# Neural-network predictions for real and hypothetical materials (not simulated directly)

| Formula | Space group | Case | Functional | Remark | Result |
|---|---|---|---|---|---|
| junction between β-AlIn0.5Ga0.5O3 and β-(Al0.375Ga0.625)2O3, strained to β-Al0.75In0.5Ga0.75O3 (010) | - | - | an ML model of a dielectric-dependent hybrid + SOC | this method failed a lab check | barrier height for holes going from β-AlIn0.5Ga0.5O3 to β-Al0.75Ga1.25O3 -0.1 eV |
| RbKMg2As2 | P4mm, #99 | - | ML-HSE06 | - | predicted Eg 1.9 eV |
| HfH9C14Cl3O12 | P1, #1 | - | ML-r2SCAN+rVV10 | - | CBM effective mass 9 m_e |
| B2Hf2O5Te2 | I4/mmm | at 300 K | ML-r2SCAN+rVV10 | - | isotopically pure lattice thermal conductivity 7 W/(m·K) |
| a-Ta0.7Hf0.3O2.35 gate dielectric on SiGe | - | - | ML-r2SCAN with hybrid band edges | a learned potential made the glass; this method failed a lab check | CBO (Ta0.7Hf0.3O2.35 minus SiGe) 1.2 eV |
| amorphous Si86Pb14 oxide | - | - | ML-r2SCAN with HSE06's shift | a learned potential made the glass; this method failed a lab check | predicted optical band gap Eg from the Tauc plot 5.2 eV |
| junction between PbSnO3 and La0.5Bi0.5LuO3, strained to PbHf0.5Ti0.5O3 (001) | - | - | an ML model of a dielectric-dependent hybrid + SOC | this method failed a lab check | barrier height for electrons going from PbSnO3 to La0.5Bi0.5LuO3 1.3 eV |
| TaC(100) contact to 1L PbI2 | - | - | ML-r2SCAN+rVV10 with HSE06 band edges | this method failed a lab check | n-SBH -0.5 eV |